Machine-learning estimates, not calculations

diamond cubic Si in Fd-3m, Li_Si-Fe_i complex
functional: ML-HSE06
remark: shallow levels aren't counted
(+1/0) level measured from the valence band maximum: 0.26 eV

bixbyite In2O3 in Ia-3, Ge on In's site next to Se on O's site
functional: ML-predicted HSE06
remark: shallow levels aren't counted
ε(+3/+1) above the valence band maximum: 1.03 eV

4H-SiC, Be on Si's site next to Zn on C's site
functional: ML-predicted HSE06
association energy for Be_Si(-1) + Zn_C(0) → Be_Si–Zn_C(-1): 2.21 eV

zinc-blende GaAs, C atom occupying an As site next to Cl in place of one As atom
functional: ML-predicted HSE06
binding energy of the 0 complex: 0.4 eV

zincite (ZnO), Sn on Zn's site next to interstitial F
functional: estimated HSE06
binding energy at E_F = mid-gap: 1.2 eV

beta-Ga2O3, single Se atom replacing O immediately neighbouring Sb substituting for Ga
functional: estimated HSE06
binding energy of the neutral pair: 0.22 eV

HfO2 in Pca21, Sn on the Hf sublattice paired with substitutional Ta on the Hf site at nearest-neighbour distance
functional: estimated HSE06
remark: shallow levels aren't counted
distance of the -3/-4 level below the conduction band: 0.55 eV

zircon (ZrSiO4), Sr_Si-Ni_i pair
functional: ML-HSE06
binding energy for Sr_Si(-2) + Ni_i(0) → Sr_Si–Ni_i(-2): 0.53 eV

α-Al2O3 in R-3c, Lu at a site normally held by Al in the first coordination shell of substitutional Sb on the Al site
functional: ML-HSE06
binding energy associated with Lu_Al(0) + Sb_Al(0) → Lu_Al–Sb_Al(0): 0.27 eV

anatase TiO2 in I41/amd, Y-on-Ti substitution adjacent to Ca on the Ti sublattice
functional: surrogate HSE06
remark: shallow levels aren't counted
ε(-1/-3) referenced to the valence band edge: 1.4 eV

TiSi2, interstitial F atoms, C54
functional: ML-estimated r2SCAN
hopping barrier for long-range diffusion: 0.9 eV

bulk 2H-WS2, nearest-neighbour pair of Y substituting for W and Hf on the W sublattice
functional: estimated HSE06
remark: shallow levels aren't counted
thermodynamic 0/-1 level above the valence band: 0.32 eV

HfZrO4 in Pc, nearest-neighbor pair of a Ta_Hf substitution and a Se_O substitution, an ordered alloy
functional: ML-estimated HSE06
remark: shallow levels aren't counted
ε(+5/+3) referenced to the valence band edge: 1.02 eV

wurtzite AlN, arsenic at an aluminum site next to molybdenum on the aluminum site
functional: surrogate HSE06
remark: shallow levels aren't counted
transition level for +5/+4 relative to the VBM: 0.07 eV

cubic Y2O3 in Ia-3, I_O substitutional defect in the first coordination shell of the Si-on-Y substitution
functional: ML-estimated HSE06
binding energy for E_F pinned at mid-gap: 1.12 eV

monoclinic ZrO2, complex of Si on the Zr site and a H atom at an interstitial site
functional: estimated HSE06
association energy for Si_Zr(0) + H_i(-1) → Si_Zr–H_i(-1): 1.48 eV